# Estimates from a network trained on simulations for possibly hypothetical materials (not simulated directly)

| Formula | Theory | Remark | Formation energy [eV per atom] |
|---|---|---|---|
| gallium-aluminum-phosphorus metallic glass (78 at.% Ga, 11 at.% Al and 11 at.% P) | ML-DFT (r2SCAN) | a learned potential made the glass | 0.0 |